# Predictions of a model fitted to DFT for real and hypothetical materials (not simulated directly)

[ML-r2SCAN meta-GGA] Ca6Nb2O12Sb [Fm-3m, #225]: average linear thermal expansion coefficient at 300 K = 10 ppm/°C
[ML-r2SCAN, quasi-harmonic to first order] YCu3 [Pmmn]: r²SCAN orientation-averaged coefficient of linear thermal expansion at 300 K = 16 ppm/°C
[ML-r2SCAN meta-GGA] Ba2Ge7O22Pr4 [P-1, #2]: average linear thermal expansion coefficient at 300 K = 8 ppm/°C
[ML-r2SCAN, quasi-harmonic to first order] Rb3Eu3V8P4O36 [Cm]: r²SCAN orientation-averaged coefficient of linear thermal expansion at 300 K = 7 ppm/°C
[ML-r2SCAN meta-GGA] V2Tc intermetallic [Cmmm, #65]: average linear thermal expansion coefficient at 300 K = 6 ppm/°C
[ML-r2SCAN, quasi-harmonic to first order] Rb2Sr2NpO6 (rubidium strontium neptunium oxide) [C2/m, #12]: r²SCAN orientation-averaged coefficient of linear thermal expansion at 300 K = 15 ppm/°C
[ML-r2SCAN meta-GGA] La3FeO6 (lanthanum iron oxide) [R-3, #148]: average linear thermal expansion coefficient at 300 K = 9 ppm/°C
[ML-r2SCAN, quasi-harmonic to first order] BSi3Ta5 [P63/mcm, #193]: r²SCAN orientation-averaged coefficient of linear thermal expansion at 300 K = 6 ppm/°C